Formula	Functional	Remark	Interfacial cleavage energy [J/m²]
Ga(010)/LaInO3(001)	ML-r2SCAN+rVV10	this method failed a lab check	1.4
Rh(111)/B-terminated Mo2B(001)	ML-r2SCAN+rVV10	this method failed a lab check	5.0
Sn(100)/Na2O(110)	ML-r2SCAN+rVV10	this method failed a lab check	0.9
Rh(111)/Y2SiO5(001)	ML-r2SCAN+rVV10	this method failed a lab check	1.2
Pd(111)/Ta-terminated tungsten carbide-structured TaN(0001)	ML-r2SCAN+rVV10	this method failed a lab check	5.8
Sn(100)/KCl(001)	ML-r2SCAN+rVV10	this method failed a lab check	0.2
V(110)/Ta3N5(110)	ML-r2SCAN+rVV10	this method failed a lab check	3.4
Tl(0001)/YOF(0001)	ML-r2SCAN+rVV10	this method failed a lab check	0.3
Ni(111)/CaMoO4(112)	ML-r2SCAN+rVV10	this method failed a lab check	0.9
Pd(111)/Nb-terminated Nb2AlC(0001)	ML-r2SCAN+rVV10	this method failed a lab check	5.5
Na(110)/brookite-structured TiO2(001)	ML-r2SCAN+rVV10	this method failed a lab check	1.2
Tl(0001) on Y-ended YB2(0001) (aluminium diboride structure)	ML-r2SCAN+rVV10	this method failed a lab check	1.7